Estimates from a network trained on simulations for real and hypothetical materials (not calculations).

ML-HSE06 + spin-orbit coupling gives the GaAsSb (Sb fraction 0.8125)/InAlAs (In fraction 0.3125) heterojunction, strained to GaAs (001) (remark: this method failed a lab check) a VBO (GaAs0.1875Sb0.8125 − In0.3125Al0.6875As) of 1.2 eV.

ML-r2SCAN+rVV10 gives a (101) slab of lithium indium telluride (LiInTe2) in I-42d a surface energy per unit area of 0.5 J m⁻².

ML-r2SCAN+rVV10 with HSE06 band edges gives monolayer HfS2 on Zn(0001) (remark: this method failed a lab check) a φ_Bn of 0.3 eV.

ML-r2SCAN gives YCo2In in Fm-3m a predicted band-gap energy of 0.0 eV.

ML-r2SCAN gives HfH2Se in R3m an average electron effective mass of 0.4 m_e.

ML-r2SCAN predicts that the Y-Mg compound YMg in Cmmm has a predicted band-gap energy of 0.0 eV.

ML-r2SCAN and HSE06 predicts that La2NiB4O10 in P21/c has a static dielectric constant ε_0 of 12.

ML-r2SCAN+rVV10 gives Ni2Y2Zn15 in R-3m a predicted band-gap energy of 0.0 eV.